{"compound": "U2PC2", "space_group": "I4/mmm", "system": "(001) surface", "method": "ML-DFT (r2SCAN)", "electron work function [eV]": 4.53}
{"compound": "YZr6Sn4", "space_group": "R-3m", "system": "(10-17) surface", "method": "ML-DFT (r2SCAN)", "electron work function [eV]": 3.73}
{"compound": "Zr₄TaTiC₂N₂(001) surface", "space_group": "Pmma, #51", "method": "ML-DFT (r2SCAN)", "electron work function [eV]": 2.39}
{"compound": "ScGe₃Po₆(011̄) surface", "space_group": "P1̄, #2", "method": "ML-r2SCAN+rVV10", "electron work function [eV]": 4.68}
{"compound": "erbium iron silicide ErFeSi", "space_group": "Pnma, #62", "system": "(100) facet", "method": "ML-DFT (r2SCAN)", "electron work function [eV]": 2.68}
{"compound": "ordered Hf₀.₅Ti₀.₅Si₂(0001) surface", "space_group": "P6/mmm, #191", "method": "ML-DFT (r2SCAN)", "electron work function [eV]": 4.17}
{"compound": "intermetallic Ti₅Ta₂Rh(001) surface", "space_group": "Fmm2, #42", "method": "ML-DFT (r2SCAN)", "electron work function [eV]": 4.13}
{"compound": "intermetallic Ni₂Pd₇(0001) surface", "space_group": "P3̄1m, #162", "method": "ML-DFT (r2SCAN)", "electron work function [eV]": 4.95}
{"compound": "intermetallic LaGa(211) surface", "space_group": "Pnma, #62", "method": "ML-DFT (r2SCAN)", "electron work function [eV]": 3.10}
{"compound": "intermetallic NbCu₂(112) surface", "space_group": "I4/mmm, #139", "method": "ML-DFT (r2SCAN)", "electron work function [eV]": 4.06}
{"compound": "V2B18C4Se", "space_group": "R-3m", "system": "(10-17) surface", "method": "ML-DFT (r2SCAN)", "electron work function [eV]": 4.90}
{"compound": "intermetallic Zr₂In(111) surface", "space_group": "I4/mcm, #140", "method": "ML-DFT (r2SCAN)", "electron work function [eV]": 3.92}
{"compound": "FeRuIrGe", "space_group": "P4/nmm", "system": "(101) surface", "method": "ML-DFT (r2SCAN)", "electron work function [eV]": 4.70}
{"compound": "intermetallic Ba₄ZnIn₃(100) surface", "space_group": "P4/mmm, #123", "method": "ML-DFT (r2SCAN)", "electron work function [eV]": 2.92}
{"compound": "MoSc2N4", "space_group": "Cmcm", "system": "(130) surface", "method": "ML-DFT (r2SCAN)", "electron work function [eV]": 4.11}
{"compound": "Cu4Se", "space_group": "P-421c", "system": "(001) surface", "method": "ML-DFT (r2SCAN)", "electron work function [eV]": 4.76}